Every entry in this file is a machine-learned estimate of what the listed functional would return, not a calculated or measured result. Some random noise has been added.

The estimated hybrid DFT (HSE06) data give the binding energy of the complex (neutral defects, > 0 is attractive) for a complex of substitutional Mg and substitutional Sr in Si as 2.4 eV.
Within the estimated DFT (r2SCAN) approximation, the segregation energy (dopant energy at the best interface site minus that inside the semiconductor) for an interstitial F atom at the junction of NbB and Ge(111) (remark: an idealized interface) takes the value -2.06 eV.
Method: estimated hybrid DFT (HSE06); property: binding energy of the complex (positive = bound) for neutral pair from neutral constituents; structure: the Ni_Ga–Pt_i complex in beta-Ga2O3 (C2/m, no. 12); value: 1.04 eV.
Checked the estimated DFT (r2SCAN) dopant segregation energy for the Hf5Si3/Si(111) heterointerface hosting interstitial Hf (remark: an idealized interface) and got -2.84 eV.
We report the estimated hybrid DFT (HSE06) total binding energy (fully separated minus clustered, neutral charge states throughout) for a vacancy decorated with three In and one Bi on adjacent substitutional sites in diamond-cubic germanium as 4.9 eV.
As for Mo(110) in contact with BaO-terminated BaTiO3(001) across an interface containing H at 2/3 monolayer coverage (remark: not checked against measurements), the relaxed interfacial work of separation with estimated DFT (r2SCAN) comes out at about 0.28 J/m^2.
For the binding energy Eb for neutral defects (positive = bound) of Cr incorporated on the Si sublattice neighboring interstitial F in zinc-blende Si0.5Ge0.5 (atomically ordered alloy), estimated hybrid DFT (HSE06) yields 1.3 eV.
The short answer is that the estimated DFT (r2SCAN) relaxed interfacial work of separation for the W(110)-on-Sc2O3(110) interface carrying S at a dose of 8.8e14 cm^-2 (remark: not checked against measurements) is about 0.0 J/m^2.
This section concerns As on Ti's site next to interstitial Cr in tetragonal SrTiO3 (I4/mcm), whose binding energy of the complex (> 0 is attractive) for neutral pair from neutral constituents in estimated hybrid DFT (HSE06) is 1.7 eV.
The interstitial trapping energy obtained with estimated hybrid DFT (HSE06) for a monovacancy with four Si substituted in its first shell in diamond-cubic Ge (Fd-3m, cubic) after capturing the F interstitial (remark: all defects neutral) is 1.8 eV.
